# Neural-network predictions for known or invented materials

formula & functional & remark & threshold-voltage change (ΔV_TH) [V] \\
\hline
a-SiO2/a-HfO2 interface with Ti–V oxide interlayer (cation ratio 75:25) & ML-r²SCAN & a learned potential made the glass; this method failed a lab check; the HfO2 is largely crystalline & -0.172 \\
a-SiO2/a-HfO2 interface with Ca–Li oxide interlayer (cation ratio 50:50) & ML-r²SCAN & a learned potential made the glass; this method failed a lab check; the HfO2 is largely crystalline & -0.865 \\
a-SiO2/a-HfO2 interface with Ca–Sm oxide interlayer (cation ratio 50:50) & ML-r²SCAN & a learned potential made the glass; this method failed a lab check; the HfO2 is largely crystalline & -0.722 \\
a-SiO2/a-HfO2 interface with Ag–Ba oxide interlayer (cation ratio 50:50) & ML-r²SCAN & a learned potential made the glass; this method failed a lab check; the HfO2 is largely crystalline & -1.222 \\
a-SiO2/a-HfO2 interface with Y–Nd oxide interlayer (cation ratio 75:25) & ML-r²SCAN & a learned potential made the glass; this method failed a lab check; the HfO2 is largely crystalline & -0.447 \\
a-SiO2/a-HfO2 interface with W–Mg oxide interlayer (cation ratio 75:25) & ML-r²SCAN & a learned potential made the glass; this method failed a lab check; the HfO2 is largely crystalline & -0.194 \\
amorphous SiO2/HfO2 with an oxide layer of 75% Gd and 25% In & ML-r²SCAN & a learned potential made the glass; this method failed a lab check; the HfO2 is largely crystalline & -0.368 \\
a-SiO2/a-HfO2 interface with V–Ce oxide interlayer (cation ratio 75:25) & ML-r²SCAN & a learned potential made the glass; this method failed a lab check; the HfO2 is largely crystalline & -0.356 \\
SiO2/HfO2 (amorphous, dipole layer: U oxide) & ML-r²SCAN & a learned potential made the glass; this method failed a lab check; the HfO2 is largely crystalline & -0.257 \\
stack with a mixed oxide of germanium (50%) and cerium (50%) between amorphous SiO2 and amorphous HfO2 at a coverage of 3.6×10¹⁴ cations/cm² & ML-r²SCAN & a learned potential made the glass; this method failed a lab check; the HfO2 is largely crystalline & -0.404 \\
a-SiO2/a-HfO2 interface with Mo–Bi oxide interlayer (cation ratio 50:50) & ML-r²SCAN & a learned potential made the glass; this method failed a lab check; the HfO2 is largely crystalline & -0.491 \\
amorphous SiO2/HfO2 with an oxide layer of 75% Lu and 25% Mg & ML-r²SCAN & a learned potential made the glass; this method failed a lab check; the HfO2 is largely crystalline & -0.264 \\
a-SiO2/a-HfO2 interface with Ag–Sr oxide interlayer (cation ratio 75:25) & ML-r²SCAN & a learned potential made the glass; this method failed a lab check; the HfO2 is largely crystalline & -1.058 \\
a-SiO2/a-HfO2 interface with Ta–V oxide interlayer (cation ratio 75:25) & ML-r²SCAN & a learned potential made the glass; this method failed a lab check; the HfO2 is largely crystalline & -0.285 \\
a-SiO2/a-HfO2 interface with Gd–Ta oxide interlayer (cation ratio 50:50) & ML-r²SCAN & a learned potential made the glass; this method failed a lab check; the HfO2 is largely crystalline & -0.209 \\
a-SiO2/a-HfO2 interface with B–In oxide interlayer (cation ratio 75:25) & ML-r²SCAN & a learned potential made the glass; this method failed a lab check; the HfO2 is largely crystalline & -0.127 \\